# Approximate values from a learned model for real and hypothetical materials

We ran ML-r²SCAN on a dilute Al solute in Hf in P63/mmc and found that its solution energy relative to the elemental solute is -0.6 eV.
We ran ML-HSE06 with spin–orbit coupling on the GaAs1−xSbx (x = 0.875)/ZnTe heterojunction grown on Zn0.5Cd0.5Te(001) (remark: this method failed a lab check) and found that its barrier height for holes going from GaAs0.125Sb0.875 to ZnTe is 0.7 eV.
When Al3MoNi4Sb2Sc7 in I-4, #82 is calculated with ML-r²SCAN, the G-modulus is 58 GPa.
We ran ML-r²SCAN+rVV10 on the Cu(001)–β-gallia-type Ga2O3(010) interface (remark: this method failed a lab check) and found that its work of interfacial separation per unit area is 1.8 J/m².